{"formula": "ZnGa2Se4", "sg": "I-4", "case": "Li on Ga's site, in the growth that favours it most", "xc": "ML-r2SCAN+rVV10 with HSE06 band edges", "remark": "further charges may be stable", "formation energy with Fermi level in mid gap [eV]": 1.1}
{"formula": "a-Ti0.37Hf0.34Al0.29Ox", "xc": "ML-r2SCAN with HSE06's shift", "remark": "a learned potential made the glass; this method failed a lab check", "predicted Tauc gap [eV]": 4.3}